Output of a DFT surrogate for real and hypothetical materials:

crystal	symmetry	system	theory	remark	result
Y5GeSb2	I4/mcm	-	ML-r2SCAN	-	average interband ε₂ between 800 and 2500 nm 25.1
ordered Hg0.25Zn0.75Se	Pmn2_1	Se-on-Hg antisite, in the growth that favours it most	ML-r2SCAN+rVV10 with HSE06 band edges	further charges may be stable	formation energy in the -1 charge state with the Fermi level at the valence band maximum 3.18 eV
Ca2Pt3O8	R-3m	C replacing O	ML-r2SCAN with HSE06 band edges	further charges may be stable	(+/0) CTL below the CBM 2.38 eV
CaMgAl3Rh3Se11	Pnma	at 300 K	ML-r2SCAN+rVV10	-	κph ∥ c 1.86 W/m·K
Be2Ga2S5	P6_3mc	at 300 K	ML-r2SCAN+rVV10	-	phonon frequency below which 50% of the heat is carried 71.5 cm^-1
SrBiSe2F	P4/nmm	(103) surface, from the bulk band edges	ML-r2SCAN+rVV10	-	CBM depth below vacuum 4.10 eV
HgBeSe2	I-42d	La replacing Hg, in the growth that favours it most	ML-r2SCAN with HSE06 band edges	further charges may be stable	formation energy in the -1 charge state with the Fermi level at the valence band maximum 4.46 eV
FrSc2	Fd-3m	-	ML-r2SCAN+rVV10	-	predicted band gap with SOC 0.01 eV
Hg2Zn2TeSe3	C2	-	ML-HSE06	-	predicted direct band gap 0.90 eV
Ba2Pd3CuSi4	P-4m2	-	ML-r2SCAN	-	ε2 at 5 eV excluding the intraband (Drude) term 6.58
Y8Al3Ga3Si6Ge2	C2/m	-	ML-r2SCAN	-	sound velocity vT (shear mode) 3.44 km s⁻¹
Rb2HgSiSe4	R3	-	ML-r2SCAN	-	widest gap in the phonon density of states 143 cm^-1
Cu(001) on CaF2(110) (fluorite structure)	-	-	ML-r2SCAN+rVV10	-	interfacial spacing d 2.41 angstrom
YbFeIn2	Cmcm	-	ML-r2SCAN	-	visible light transmittance of a 10 nm film 22.8 %
Na2CuF4	Cmmm	-	ML-r2SCAN shifted to the HSE06 gap	-	birefringence Δn at long wavelengths 0.051
Fe5Y4	Immm	-	ML-r2SCAN	-	ρ0 × λ 29.2 ×10⁻¹⁶ Ω m²
Al0.0625Ga0.9375As0.125Sb0.875/In0.125Al0.875As0.125Sb0.875 on InP(110)	-	-	ML-HSE06 with spin–orbit coupling	-	predicted band gap of the first layer 0.65 eV
La2Zr3Al4	P21/c	-	ML-r2SCAN	-	stiffness coefficient c12 53 GPa
Zr4B3Pd3W6	P2/m	-	ML-r2SCAN	-	E_coh 6.87 eV/atom
NaSm2Ag3Te5	Cmcm	-	ML-r2SCAN+rVV10	4f levels left out	predicted direct band gap 1.23 eV
Cs8Ca2Cu2Te4Se3	P222	-	ML-r2SCAN	-	refractive index 2.03
AuScN2	Pna2_1	at 300 K	ML-r2SCAN	-	wave-like tunneling share of κL in percent 1.7
YTi4Mg	P4/mmm	-	ML-r2SCAN	-	stiffness coefficient c44 59.9 GPa
Mn9Al2W8O24(OH)8	P-1	-	ML-r2SCAN+U	-	density-of-states mass md* for holes 7.7 m0